Machine-learning estimates for possibly hypothetical materials (not simulated directly):

At the ML-r²SCAN level, MoMg3S6 (P21/m) shows a C12 of 35 GPa.

According to ML-r2SCAN+U, MoZrKAs3O12 (P-1) has a C12 of 26 GPa.

At the ML-r²SCAN level, MgCuAl3 (I4mm) shows a C12 of 49 GPa.

At the ML-r²SCAN level, Ag8Sc6Ge3TeO3 (P3) shows a C12 of 76 GPa.

At the ML-r²SCAN level, TcCaY2 (P21/m) shows a C12 of 28 GPa.

According to ML-r2SCAN+U, MnMgAgF6 (C2/c) has a C12 of 57 GPa.

According to ML-r²SCAN, V2Cr3Ge (P63/mmc) has a C12 of 122 GPa.

At the ML-r2SCAN+rVV10 level, ErNaF4 (P2/c) shows a C12 of 49 GPa.

According to ML-r2SCAN+U, MnY2O4 (Imma) has a C12 of 89 GPa.

According to ML-r²SCAN, Ta2Rh3Zn (P-3m1) has a C12 of 195 GPa.

According to ML-r²SCAN, Ni3P4O13 (P-1) has a C12 of 66 GPa.

At the ML-r²SCAN level, Ta2InF11 (Ibam) shows a C12 of 21 GPa.

According to ML-r²SCAN, Pb5Au3Ba2 (Ibam) has a C12 of 43 GPa.

At the ML-r²SCAN level, Sc2N (Pnnm) shows a C12 of 64 GPa.

According to ML-r²SCAN, Ba3NF3 (P2/m) has a C12 of 36 GPa.

At the ML-r2SCAN+rVV10 level, CuTeS3 (P-1) shows a C12 of 13 GPa.

According to ML-r2SCAN+rVV10, AgPt3Ba8 (R-3m) has a C12 of 11 GPa.

According to ML-r²SCAN, PdBe2Se2S (P-4m2) has a C12 of 47 GPa.

According to ML-r²SCAN, Sr4Hf2TiPd (Imma) has a C12 of 18 GPa.

At the ML-r²SCAN level, Ag2Ni5Cu3Ge10 (Cm) shows a C12 of 92 GPa.

According to ML-r²SCAN, Nb4WSi (P4/mcc) has a C12 of 148 GPa.

At the ML-r2SCAN+rVV10 level, Cd(N2H5)2(SSc4)2 (P-1) shows a C12 of 55 GPa.

At the ML-r2SCAN+U level, PtYBiO6 (P42nm) shows a C12 of 167 GPa.

According to ML-r²SCAN, Nd3TlTe2 (C2/m) has a C12 of 26 GPa.